Estimates only: a machine-learned model predicted what each named method would give, and no value below is a calculation or measurement. Some random noise has been added.

Property: dopant segregation energy (best interface site relative to the semiconductor interior, negative if the interface is preferred); system: Zn occupying one Si site at the plane of contact between TaGe2 (CrSi2 type) and Si(001) (remark: an idealized interface); ML-predicted r2SCAN value: -2.09 eV.
With ML-predicted r2SCAN, the interface segregation energy for the Fe_i defect at the Ca5Ge3/Ge(001) interface (remark: an idealized interface) is -1.3 eV.
Checked the ML-predicted r2SCAN segregation energy per dopant atom for a substitutional C atom at the interface of Zr on Ge(111) (remark: an idealized interface) and got about -1.7 eV.
With exchange and correlation described by ML-predicted r2SCAN, the interfacial segregation energy for the Cd/Si(001) heterointerface hosting a single In atom replacing Si (remark: an idealized interface) is -1.65 eV.
Modelling one Mg atom in place of a host Si atom where V3Si (A15) meets Si(110) (remark: an idealized interface) with ML-predicted r2SCAN, one finds that the best-site segregation energy is about -3.0 eV.
According to ML-predicted r2SCAN, the bulk-to-interface transfer energy (dopant energy at the best interface site minus that in the semiconductor) for the Cr_i defect at the boundary between Ge(001) and a film of Ir (remark: an idealized interface) equals about -3.09 eV.
Note on an extra Sc atom between lattice sites at the junction of amorphous Al2Mg2O5 and Si(001) (remark: an idealized interface; a learned potential made the glass): segregation energy (energy change on moving the dopant from inside the semiconductor to its most stable interface site) with ML-predicted r2SCAN is -1.59 eV.
What does ML-predicted r2SCAN give for the segregation energy (dopant energy at the best interface site minus that inside the semiconductor) of a single Na interstitial at the interface that Si(001) forms with amorphous ErLaO3 (remark: an idealized interface; a learned potential made the glass)? -3.7 eV.
ML-predicted r2SCAN | the Nb interstitial at an interface site in the VGe2/SiGe(001) stack (remark: an idealized interface) | segregation energy (negative when the best interface site is more stable than a site inside the semiconductor) | about -2.6 eV
For the segregation energy (dopant energy at the best interface site minus that inside the semiconductor) for Ga on a host lattice site at an interface site in the Ti5Si3 (Mn5Si3 type)/Ge(001) stack (remark: an idealized interface), the ML-predicted r2SCAN value is -0.3 eV.
In ML-predicted r2SCAN, the dopant segregation energy (positive if the dopant prefers the semiconductor interior to every interface site) associated with the Zr_i defect at the interface that Si(110) forms with IrO2 (remark: an idealized interface) is -3.8 eV.
